Output of a DFT surrogate for possibly hypothetical materials

| compound | theory | remark | result |
|---|---|---|---|
| a-Si<sub>18.2</sub>Ta<sub>10.9</sub>La<sub>2.9</sub>O<sub>68</sub> | ML-DFT-r2SCAN | a learned potential made the glass | predicted E<sub>g</sub> (with band tails) 4.0 eV |
| a-Si<sub>21</sub>Sc<sub>11</sub>Sr<sub>4.8</sub>O<sub>63.2</sub> | ML-DFT-HSE06 | a learned potential made the glass | predicted E<sub>g</sub> (with band tails) 5.6 eV |
| amorphous germanium-silicon-antimony-tellurium (57 at.% Ge, 8 at.% Si, 24 at.% Sb and 11 at.% Te) | ML-DFT-HSE06 | a learned potential made the glass | predicted energy gap excluding band tails 1.4 eV |
| amorphous silicon-arsenic-antimony-selenium (8 at.% Si, 4 at.% As, 8 at.% Sb and 80 at.% Se) | ML-DFT-HSE06 | a learned potential made the glass | predicted energy gap excluding band tails 2.1 eV |
| a-Ge<sub>31.3</sub>Y<sub>4.3</sub>O<sub>55.4</sub>N<sub>9</sub> | ML-DFT-r2SCAN | a learned potential made the glass | predicted E<sub>g</sub> (with band tails) 3.0 eV |
| amorphous Ti51Si49 oxynitride with 8% N | ML-DFT-HSE06 | a learned potential made the glass | predicted E<sub>g</sub> (with band tails) 3.6 eV |
| amorphous gallium-germanium-tellurium-selenium (9 at.% Ga, 34 at.% Ge, 45 at.% Te and 12 at.% Se) | ML-r2SCAN+D3 | a learned potential made the glass | predicted energy gap excluding band tails 1.1 eV |
| a-Si<sub>29.1</sub>Sr<sub>4.4</sub>Sc<sub>2.9</sub>O<sub>57.3</sub>N<sub>6.4</sub> | ML-DFT-r2SCAN | a learned potential made the glass | predicted E<sub>g</sub> (with band tails) 3.8 eV |
| amorphous Ta43Si42Zr15 oxide | ML-DFT-HSE06 | a learned potential made the glass | predicted E<sub>g</sub> (with band tails) 5.0 eV |
| a-Si<sub>22.9</sub>Mg<sub>21.2</sub>O<sub>33.5</sub>N<sub>22.4</sub> | ML-DFT-HSE06 | a learned potential made the glass | predicted E<sub>g</sub> (with band tails) 4.0 eV |
| amorphous germanium-silicon-selenium (14 at.% Ge, 8 at.% Si and 78 at.% Se) | ML-DFT-HSE06 | a learned potential made the glass | predicted energy gap excluding band tails 2.4 eV |
| amorphous germanium-arsenic-selenium-sulfur (9 at.% Ge, 24 at.% As, 13 at.% Se and 54 at.% S) | ML-DFT-HSE06 | a learned potential made the glass | predicted energy gap excluding band tails 2.8 eV |
| amorphous germanium-silicon-selenium (26 at.% Ge, 28 at.% Si and 46 at.% Se) | ML-DFT-HSE06 | a learned potential made the glass | predicted energy gap excluding band tails 2.1 eV |
| amorphous Si82Al9Mg4La5 oxide | ML-DFT-HSE06 | a learned potential made the glass | predicted E<sub>g</sub> (with band tails) 5.9 eV |
| amorphous germanium-silicon-antimony-tellurium-sulfur (26 at.% Ge, 27 at.% Si, 9 at.% Sb, 15 at.% Te and 23 at.% S) | ML-r2SCAN+D3 | a learned potential made the glass | predicted energy gap excluding band tails 1.3 eV |
| amorphous germanium-silicon-sulfur (7 at.% Ge, 8 at.% Si and 85 at.% S) | ML-r2SCAN+D3 | a learned potential made the glass | predicted energy gap excluding band tails 2.5 eV |
| a-Si<sub>20.5</sub>Sc<sub>10.1</sub>Mg<sub>6.7</sub>O<sub>62.8</sub> | ML-DFT-r2SCAN | a learned potential made the glass | predicted E<sub>g</sub> (with band tails) 4.3 eV |
| a-La<sub>15.3</sub>Si<sub>10.4</sub>Ta<sub>8</sub>Y<sub>1</sub>O<sub>65.3</sub> | ML-DFT-r2SCAN | a learned potential made the glass | predicted E<sub>g</sub> (with band tails) 4.2 eV |
| a-Si<sub>30.5</sub>Sc<sub>2.1</sub>Al<sub>2.5</sub>O<sub>59.1</sub>N<sub>5.8</sub> | ML-DFT-HSE06 | a learned potential made the glass | predicted E<sub>g</sub> (with band tails) 5.1 eV |
| amorphous gallium-tellurium-selenium (25 at.% Ga, 42 at.% Te and 33 at.% Se) | ML-DFT-HSE06 | a learned potential made the glass | predicted energy gap excluding band tails 1.5 eV |
| amorphous silicon-arsenic-selenium-sulfur (27 at.% Si, 22 at.% As, 9 at.% Se and 42 at.% S) | ML-DFT-HSE06 | a learned potential made the glass | predicted energy gap excluding band tails 2.9 eV |
| a-(Sc<sub>0.9</sub>Y<sub>0.1</sub>)<sub>2</sub>O<sub>3</sub> | ML-DFT-HSE06 | a learned potential made the glass | predicted E<sub>g</sub> (with band tails) 5.0 eV |
| a-Si<sub>17</sub>Al<sub>12.8</sub>Ti<sub>5.7</sub>O<sub>64.5</sub> | ML-DFT-HSE06 | a learned potential made the glass | predicted E<sub>g</sub> (with band tails) 4.4 eV |
| amorphous arsenic-antimony-selenium (21 at.% As, 10 at.% Sb and 69 at.% Se) | ML-r2SCAN+D3 | a learned potential made the glass | predicted energy gap excluding band tails 1.4 eV |